Machine-learning estimates, not calculations

At the surrogate r2SCAN+rVV10 level, cubic ScS(100) on top of cubic YZn(111) shows a separation work of 1.23 J m-2.

According to surrogate r2SCAN+rVV10, Fm-3m Cu(111) on Fm-3m PtIn2(111) has a separation work of 2.03 J m-2.

At the surrogate r2SCAN+rVV10 level, Pnma HfSi(210) on Pm-3m AuZn(100) shows a separation work of 2.25 J m-2.

At the surrogate r2SCAN+rVV10 level, cubic Rb2S(110) on top of rhombohedral BaTiO3(11-20) shows a separation work of 0.82 J m-2.